Estimated by a model fitted to DFT

compound	space group	system	method	remark	result
wurtzite GaN	No. 186	interstitial vanadium adjacent to interstitial Na	ML-predicted HSE06	-	binding energy (positive if they attract) (Na_i(+1) + vanadium_i(+1) → Na_i–vanadium_i(+2)) -0.13 eV
beta-Ga2O3	C2/m	complex of Zn at a Ga site and a Be_i interstitial	ML-estimated HSE06	-	binding energy with pair and constituents neutral 4.28 eV
alpha-Al2O3	-	Na-on-Al substitution adjacent to a single N atom replacing O	surrogate HSE06	-	complex binding energy, N_O(+3) + Na_Al(+1) → N_O–Na_Al(+4) 3.68 eV
silicon	-	Pd substituting for Si directly beside one As atom in place of a host Si atom	ML-estimated HSE06	-	binding energy for As_Si(+1) + Pd_Si(-1) → As_Si–Pd_Si(0) 0.77 eV
4H-SiC	-	extra N atom between lattice sites immediately neighbouring B on the C sublattice	surrogate HSE06	shallow levels aren't counted	ε(+1/0) − E_V 1.32 eV
polar orthorhombic HfO2	Pca21	Sn occupying one Hf site next to one Ta atom in place of a host Hf atom	ML-estimated HSE06	shallow levels aren't counted	CBM-referenced depth of ε(-1/-2) 1.12 eV
monoclinic ZrO2	-	nearest-neighbor pair of In replacing a Zr atom and Ca replacing a Zr atom	ML-HSE06	-	binding energy in the neutral charge state 0.82 eV
wurtzite AlN	-	substitutional O on the N site adjacent to a single Ni interstitial	estimated HSE06	-	binding energy (positive if they attract) (O_N(+1) + Ni_i(+1) → O_N–Ni_i(+2)) -0.7 eV
hafnon, HfSiO4	-	As on Hf's site next to N on O's site	ML-predicted HSE06	shallow levels aren't counted	thermodynamic +3/+2 level above the valence band 0.89 eV
bixbyite In2O3	Ia-3	nearest-neighbor pair of substitutional W on the In sublattice and an Ag_In substitution	ML-estimated HSE06	shallow levels aren't counted	transition level above valence band (+3/+2) 0.11 eV
InGaZnO4	P2/m	+1 state of Al_i, ordered crystalline	estimated r2SCAN	-	migration barrier 1.3 eV
anatase TiO2	-	vacancy left by a missing Ti atom immediately neighbouring a single Mn atom replacing Ti	estimated HSE06	-	energy gain upon Mn_Ti(0) + v_Ti(0) → Mn_Ti–v_Ti(0) 0.36 eV
zinc-blende SiGe	F-43m	Co at an interstitial site paired with O at an interstitial site at nearest-neighbour distance, an ordered alloy	ML-predicted HSE06	-	binding energy for E_F pinned at the conduction band's bottom 0.37 eV
Sc2O3	Ia-3	interstitial As diffusion, bixbyite, charge +3	estimated HSE06	-	migration enthalpy 1.98 eV
α-quartz SiO2	-	Sr_Si-Be_i pair	estimated HSE06	shallow levels aren't counted	thermodynamic 0/-1 level above the valence band 6.35 eV
zinc-blende GaP	F-43m	Ta_Ga-Na_i pair	ML-HSE06	-	binding energy (positive if they attract) (Ta_Ga(+2) + Na_i(+1) → Ta_Ga–Na_i(+3)) -0.65 eV
cubic BAs	F-43m	As_B-Na_B complex	ML-HSE06	shallow levels aren't counted	+2/+1 level relative to the VBM 0.14 eV
B4 ZnO	-	Na_Zn substitutional defect and a single Cu interstitial side by side	estimated HSE06	shallow levels aren't counted	(+1/0) level measured from the valence band maximum 1.5 eV
zinc-blende GaAs	-	nearest-neighbour configuration of substitutional Cd on the Ga site and one As atom in place of a host Ga atom	ML-HSE06	-	binding energy (positive if they attract) (As_Ga(0) + Cd_Ga(-1) → As_Ga–Cd_Ga(-1)) 0.1 eV
quartz-type GeO2	-	nearest-neighbour configuration of Mo occupying one Ge site and Mn occupying one Ge site	ML-estimated HSE06	-	binding energy (positive if they attract) (Mn_Ge(+1) + Mo_Ge(+2) → Mn_Ge–Mo_Ge(+3)) -1.05 eV
cuprite (Cu2O)	-	vacancy on the Cu site beside P replacing an O atom	surrogate HSE06	shallow levels aren't counted	thermodynamic +2/0 level above the valence band 0.5 eV
rock-salt MgO	-	Hf on Mg's site next to interstitial Cu	surrogate HSE06	-	binding energy of the +3 complex -0.65 eV
beta-Si3N4	-	extra, interstitial Cr atom beside Be in place of one Si atom	surrogate HSE06	shallow levels aren't counted	E(0/-1) − E_VBM 2.84 eV
h-BN	-	Li_i interstitial beside interstitial hydrogen	estimated HSE06	-	charge-conserving binding energy for H_i(+1) + Li_i(+1) → H_i–Li_i(+2) -0.98 eV
HfZrO4	Pc	Zr vacancy beside a P_O substitution, an ordered alloy	ML-estimated HSE06	-	binding energy of the -5 complex 0.14 eV
CuAu-I ordered InGaAs2	P-4m2	P_As-V_As complex, an ordered alloy	surrogate HSE06	-	neutral-state association energy 0.12 eV